non-crystalline Ge–As–Te (6 at.% Ge, 27 at.% As and 67 at.% Te) by ML-r²SCAN+rVV10 (remark: a learned potential made the glass) → tensile modulus 19 GPa
crystalline TaTiN2 on amorphous Al2O3 by ML-DFT-r2SCAN (remark: a learned potential made the glass; this method failed a lab check) → effective workfunction Φ_eff 5.0 eV
film of InGaP2 (100) [P-4m2] [zincblende (110)] on CsPbCl3 (100) [Pm-3m] by ML-r²SCAN+rVV10 with HSE06 band edges → valence band step from CsPbCl3 to InGaP2 0.1 eV
AgHf2Nb [P4/mmm, tetragonal], (112) surface by ML-RPBE → CO adsorption energy (RPBE) -2.7 eV